Surrogate-model predictions

1. zinc-blende SiGe, nearest-neighbor pair of Ni at a Si site and C substituting for Si, an ordered alloy: ML-HSE06 reaction energy gain for C_Si(0) + Ni_Si(-2) → C_Si–Ni_Si(-2) 0.12 eV
2. rutile TiO2, Fe_i [+3]: estimated HSE06 migration enthalpy 1.23 eV
3. bulk 2H-WSe2, vacancy on the W sublattice next to the Cr interstitial: surrogate HSE06 neutral-state association energy 3.49 eV
4. HfO2 in Pca21, P_O–V_O complex, q = +1, polar orthorhombic: surrogate r2SCAN diffusion barrier 1.72 eV